Machine-learning estimates, not calculations

Formula & Space group & System & Method & Remark & Result \\
\hline
monoclinic HfO2 & - & Na atom at an interstitial site beside a N atom at an interstitial site & ML-HSE06 & shallow levels aren't counted & +2/0 ionization level above the VBM 2.26 eV \\
wurtzite AlN & - & Sc_Al substitutional defect in the first coordination shell of substitutional Ca on the Al site & ML-estimated HSE06 & shallow levels aren't counted & location of ε(+1/0) above the valence band edge 0.51 eV \\
sapphire (Al2O3) & - & C on O's site next to Li on Al's site & surrogate HSE06 & shallow levels aren't counted & +3/+2 charge-state transition energy above the VBM 1.98 eV \\
β-Ga2O3 & - & B_Ga-Si_O pair & estimated HSE06 & shallow levels aren't counted & -1/-2 level, VBM-referenced 3.85 eV \\
quartz (SiO2) & P3221 & nearest-neighbour configuration of Li at a site normally held by Si and Li substituting for Si & ML-HSE06 & shallow levels aren't counted & ε(-5/-6) referenced to the valence band edge 5.68 eV \\
4H-SiC & - & nearest-neighbour pair of a single C vacancy and a single As atom replacing C & ML-estimated HSE06 & shallow levels aren't counted & energy of the +1/0 transition above the valence band top 2.1 eV \\
wurtzite ZnO & - & missing Zn atom paired with a K_i interstitial & estimated HSE06 & shallow levels aren't counted & transition level above valence band (+1/0) 0.17 eV \\
Hf0.5Zr0.5O2 in hafnia's polar orthorhombic form, with Hf and Zr in alternate (001) planes & - & C-on-Hf substitution adjacent to Cu on the Zr sublattice & ML-estimated HSE06 & shallow levels aren't counted & ε(-1/-2) − E_V 1.97 eV \\
2H-WSe2 & P63/mmc & V_Se defect in the first coordination shell of Br substituting for Se & surrogate HSE06 & shallow levels aren't counted & +1/0 level, VBM-referenced 0.69 eV \\
molybdenite (MoS2) & P63/mmc & nearest-neighbour pair of the F_i defect and P substituting for S & ML-estimated HSE06 & shallow levels aren't counted & -1/-2 ionization level above the VBM 0.43 eV \\
zinc-blende BAs & - & C on As's site next to Na on B's site & ML-HSE06 & shallow levels aren't counted & ε(0/-1) referenced to the valence band edge 0.3 eV \\
beta-Si3N4 & P63/m & Sr on the Si sublattice directly beside the B_Si substitutional defect & surrogate HSE06 & shallow levels aren't counted & transition level above valence band (+1/0) 0.58 eV \\
rhombohedral LaAlO3 & R-3c & Mg_Al substitution paired with a Ni_La substitution & ML-HSE06 & shallow levels aren't counted & transition level above valence band (-3/-4) 4.97 eV \\
anatase TiO2 & I41/amd & Mn on Ti's site next to interstitial vanadium (V, which isn't a vacancy) & estimated HSE06 hybrid DFT & shallow levels aren't counted & transition level above valence band (+4/+3) 1.04 eV \\
diamond cubic Si & Fd-3m & Cr interstitial paired with a H_i interstitial & ML-HSE06 & shallow levels aren't counted & ε(+1/0) referenced to the valence band edge 0.24 eV \\